Learned estimates of DFT results for materials that may not exist

Formula & Symmetry & Theory & Conduction-band effective mass [m₀] \\
\hline
monoclinic ordered SrCd0.5Zn0.5OSe & C2/c, no. 15 & ML-r2SCAN & 0.255 \\
monoclinic Sr2La3PaN6 & C2/m, no. 12 & ML-r2SCAN & 0.45 \\
CsBeBP2O8 & Pmn21 & ML-r2SCAN & 0.53 \\
orthorhombic Sr3TeSe2 & Immm, no. 71 & ML-r²SCAN+rVV10 & 0.38 \\
trigonal Ac2H2SeS & P-3m1, no. 164 & ML-r2SCAN & 0.45 \\
triclinic Ba2SrLa4Sb2F28 & P1, no. 1 & ML-r²SCAN+rVV10 & 3.0 \\
triclinic K12GeH2C4S2N6 & P-1, no. 2 & ML-r2SCAN & 0.94 \\
orthorhombic Cd3BeO4 & Pmn21, no. 31 & ML-r2SCAN & 0.212 \\
monoclinic ordered Ba0.5Ca0.5S & C2/m, no. 12 & ML-r²SCAN+rVV10 & 0.47 \\
tetragonal AlBiTe3 & I-42d, no. 122 & ML-r²SCAN+rVV10 & 0.37 \\
monoclinic C26H26F2O2Pu & C2, no. 5 & ML-r²SCAN+rVV10 & 32 \\
Fe2Te3IrPb2O12 & R3m & ML-r²SCAN+U & 7.7 \\
monoclinic C3H8ClNS2 & P21/c, no. 14 & ML-r²SCAN+rVV10 & 3.6 \\
triclinic Ca3Al4In3F21 & P-1, no. 2 & ML-r2SCAN & 1.38 \\
monoclinic CuBa5O8 & C2, no. 5 & ML-r²SCAN+rVV10 & 12.0 \\
tetragonal Ac2MnO2Se2 & P-4m2, no. 115 & ML-r2SCAN & 0.64 \\
tetragonal Sr2CaF6 & I4/mmm, no. 139 & ML-r²SCAN+rVV10 & 0.59 \\
Zn3As2O6 & P21/c & ML-r2SCAN & 1.71 \\
C16H19NO & P-1 & ML-r²SCAN+rVV10 & 6.3 \\
monoclinic Rb3CeBi2S6 & C2/m, no. 12 & ML-r²SCAN+rVV10 & 0.98 \\
triclinic BaNd2Mo2O10 & P-1, no. 2 & ML-r²SCAN+rVV10, without spin-orbit coupling, over all directions & 8.6 \\
Na2CdBr2Cl2 & Cmmm & ML-r²SCAN+rVV10 & 0.43 \\
monoclinic C4H7Br3O2 & P21/c, no. 14 & ML-r²SCAN+rVV10 & 4.1 \\
rhombohedral Ca2BeTe2Se & R3, no. 146 & ML-r²SCAN+rVV10 & 0.73 \\
tetragonal Ba3Ga2O5Cl2 & I4/mmm, no. 139 & ML-r²SCAN+rVV10 & 0.36 \\
hexagonal ordered Ba3Zr0.5Ti0.5Mn2O9 & P63/mmc, no. 194 & ML-r²SCAN+U & 11.4 \\
tetragonal ordered FrCs0.5Rb1.5In3Br12 & I-4, no. 82 & ML-r²SCAN+rVV10 & 0.48 \\
Sm6WO12 & R-3 & ML-HSE06 with spin-orbit coupling where it matters, over all directions & 5.1 \\
TlHCO2 & Pnna & ML-r²SCAN+rVV10 & 1.06 \\
orthorhombic RaMgBaSe4 & Fdd2, no. 43 & ML-r²SCAN+rVV10 & 0.61 \\
TiOSe & P213 & ML-HSE06 with spin-orbit coupling where it matters, over all directions & 1.59 \\
trigonal CsAgGeBr6 & P312, no. 149 & ML-r²SCAN+rVV10 & 1.01 \\